ML-r2SCAN with HSE06 band edges predicts that F on O's site in Mg2ZnO3 [Cmc21] (remark: further charges may be stable) has a (+/0) CTL above the VBM of 4.2 eV.

ML-DFT-r2SCAN gives Au4W15Bi3Mn [C2/m] a shear modulus μ of 48 GPa.

ML-DFT-r2SCAN predicts that ZnS(001) with a ZrZn overlayer has an interface energy of -0.2 J m-2.

ML-r2SCAN+rVV10 with HSE06 band edges gives Fm-3m Ac(100) on P63mc ZnO(11-20) (remark: this method failed a lab check) an n-type SBH of 0.0 eV.

ML-DFT-r2SCAN predicts that a pair of Be_Zr and Zr_Be antisite defects in BeZr3C2 [P63/mmc] (charge: 0) has a total energy change on exchanging the positions of two nearby atoms of 4.3 eV.

an ML model of a dielectric-dependent hybrid with spin–orbit coupling gives the SrZr0.75Hf0.25O3–PbHfO3 heterointerface, (001) orientation, at the in-plane lattice constant of BaHf0.75Sn0.25O3 (remark: this method failed a lab check) a valence band offset E_v(SrZr0.75Hf0.25O3) − E_v(PbHfO3) of -1.2 eV.

ML-r2SCAN+rVV10 with HSE06 band edges gives F on Se's site in Te2Se [P63mc] (remark: further charges may be stable) a (+/0) CTL above the VBM of 0.8 eV.

ML-r2SCAN+rVV10 predicts that MoW3Te2Se6 [P3m1] has a CBM effective mass of 0.6 mₑ.

ML-r2SCAN+rVV10 predicts that Si-terminated RuSi(111) with a Bi(0001) overlayer (remark: this method failed a lab check) has a separation work of 1.1 J m-2.

ML-r2SCAN+rVV10 predicts that La2PtAl3 [R-3m] has a compression modulus of 89 GPa.

ML-r2SCAN+rVV10 predicts that CoSi2(111)/1L-WSSe (S side down) has an unrelaxed work of separation W_sep of 0.4 J m-2.

ML-DFT-r2SCAN predicts that In2AlZr9Mg6 [F-43m] has a compression modulus of 79 GPa.